Estimates from a network trained on simulations for real and hypothetical materials (not first-principles results).

ML-r2SCAN+rVV10 shifted to the HSE06 gap predicts that TlRe3Se4Au2 in P-1 has a photon energy hν at the 1 per micron onset of direct absorption of 1.72 eV.

ML-r2SCAN shifted to the HSE06 gap predicts that Mg3(OH)2F4 in Pnnm has a photon energy hν at the 1 per micron onset of direct absorption of 8.00 eV.

ML-r2SCAN shifted to the HSE06 gap with spin–orbit coupling predicts that Y₂Pt₂O₇ in #227 has a photon energy hν at the 1 per micron onset of direct absorption of 3.44 eV.

ML-r2SCAN shifted to the HSE06 gap with spin–orbit coupling gives MgFe(CO3)2 in R-3 a photon energy hν at the 1 per micron onset of direct absorption of 4.13 eV.